Estimated by a model fitted to DFT

Calculations on a lithium–palladium defect pair (Li_i–Pd_Si) in 4H-silicon carbide with ML-estimated DFT-HSE06 yield an E_bind (Fermi energy at mid-gap, isolated defects minus complex) of 1.04 eV. Calculations on a phosphorus–carbon defect pair (P_Hf–C_O) in ferroelectric orthorhombic hafnia with ML-DFT-HSE06 yield an E_bind (C_O^2+ + P_Hf^1+ -> (C_O-P_Hf)^3+, isolated defects minus complex) of 2.6 eV.